{"formula": "Cu(111)/Y₂O₃(110)", "xc": "ML-r2SCAN+rVV10 with HSE06 band edges", "remark": "this method failed a lab check", "φ_Bn [eV]": 2.3}
{"formula": "Pt(111)/BaZnF₄(010)", "xc": "ML-r2SCAN+rVV10 with HSE06 band edges", "remark": "this method failed a lab check", "φ_Bn [eV]": 3.0}
{"formula": "C2/m TaSb2(001) on Pnma LaLuO3(111)", "xc": "ML-r2SCAN+rVV10 with HSE06 band edges", "remark": "this method failed a lab check", "φ_Bn [eV]": 2.5}
{"formula": "Ag(110)/Ag₂SiO₃(001)", "xc": "ML-r2SCAN+rVV10 with HSE06 band edges", "remark": "this method failed a lab check", "φ_Bn [eV]": 0.7}
{"formula": "MoP(101̄1)/AlN(101̄0)", "xc": "ML-r2SCAN+rVV10 with HSE06 band edges", "remark": "this method failed a lab check", "φ_Bn [eV]": 2.7}
{"formula": "Ti₂N(110)/AlGaN₂(100) [wurtzite (11-20)]", "xc": "ML-r2SCAN+rVV10 with HSE06 band edges", "remark": "this method failed a lab check", "φ_Bn [eV]": 1.7}
{"formula": "Pm-3m MgAu(110) on F-43m GaAs(110)", "xc": "ML-r2SCAN+rVV10 with HSE06 band edges", "remark": "this method failed a lab check", "φ_Bn [eV]": 0.8}
{"formula": "Fm-3m Pb(111) on Cm ScAl3N4(010) [wurtzite (11-20)]", "xc": "ML-r2SCAN+rVV10 with HSE06 band edges", "remark": "this method failed a lab check", "φ_Bn [eV]": 2.3}
{"formula": "cubic La(100)/Mg₃P₂(110)", "xc": "ML-r2SCAN+rVV10 with HSE06 band edges", "remark": "this method failed a lab check", "φ_Bn [eV]": 0.2}
{"formula": "Fm-3m Pd(100) on R3m Sb2TeSe2(0001)", "xc": "ML-r2SCAN+rVV10 with HSE06 band edges", "remark": "this method failed a lab check", "φ_Bn [eV]": 0.0}
{"formula": "Ta₂Se(001)/Cu₂MgSiSe₄(110)", "xc": "ML-r2SCAN+rVV10 with HSE06 band edges", "remark": "this method failed a lab check", "φ_Bn [eV]": 0.7}
{"formula": "P63/mmc Ti2AlC(0001) on C2/m Al2O3(100)", "xc": "ML-r2SCAN+rVV10 with HSE06 band edges", "remark": "this method failed a lab check", "φ_Bn [eV]": 1.4}
{"formula": "Rh(110)/SrCaSi(100)", "xc": "ML-r2SCAN+rVV10 with HSE06 band edges", "remark": "this method failed a lab check", "φ_Bn [eV]": 0.2}
{"formula": "P63/mmc Hf(0001) on I4/mmm Sr2TiO4(001)", "xc": "ML-r2SCAN+rVV10 with HSE06 band edges", "remark": "this method failed a lab check", "φ_Bn [eV]": -0.1}
{"formula": "LaZn₅(0001)/La₂O₂S(0001)", "xc": "ML-r2SCAN+rVV10 with HSE06 band edges", "remark": "this method failed a lab check", "φ_Bn [eV]": 1.1}
{"formula": "TaIr₃(100)/AlN(0001)A", "xc": "ML-r2SCAN+rVV10 with HSE06 band edges", "remark": "this method failed a lab check", "φ_Bn [eV]": 3.1}
{"formula": "V₂B₃(010)/Si₂CN₄(100)", "xc": "ML-r2SCAN+rVV10 with HSE06 band edges", "remark": "this method failed a lab check", "φ_Bn [eV]": 3.0}
{"formula": "hexagonal Co(0001)/AlInN₂(010) [wurtzite (10-10)]", "xc": "ML-r2SCAN+rVV10 with HSE06 band edges", "remark": "this method failed a lab check", "φ_Bn [eV]": 0.7}
{"formula": "Pbcn W2C(101) on P21/m V2O5(001)", "xc": "ML-r2SCAN+rVV10 with HSE06 band edges", "remark": "this method failed a lab check", "φ_Bn [eV]": 0.3}
{"formula": "NiSi(111)/RbBr(100)", "xc": "ML-r2SCAN+rVV10 with HSE06 band edges", "remark": "this method failed a lab check", "φ_Bn [eV]": 2.1}
{"formula": "NbAs(101)/rhombohedral GeTe(112̄0)", "xc": "ML-r2SCAN+rVV10 with HSE06 band edges", "remark": "this method failed a lab check", "φ_Bn [eV]": 0.6}
{"formula": "Ni₂Ge(001)/SnO(001)", "xc": "ML-r2SCAN+rVV10 with HSE06 band edges", "remark": "this method failed a lab check", "φ_Bn [eV]": -0.1}
{"formula": "CuS₂(100)/trigonal Si₃N₄(101̄0)", "xc": "ML-r2SCAN+rVV10 with HSE06 band edges", "remark": "this method failed a lab check", "φ_Bn [eV]": 4.7}
{"formula": "ZrB₂(101̄1)/AlP(110)", "xc": "ML-r2SCAN+rVV10 with HSE06 band edges", "remark": "this method failed a lab check", "φ_Bn [eV]": 0.6}